Calculated results with some random noise added

crystal	symmetry	system	theory	binding energy (positive if they attract) (N_O(-1) + Sc_Hf(-1) → N_O–Sc_Hf(-2)) [eV]
o-hafnium oxide	Pca21	(Sc_Hf + N_O) complex	approximate HSE06 hybrid DFT	-0.14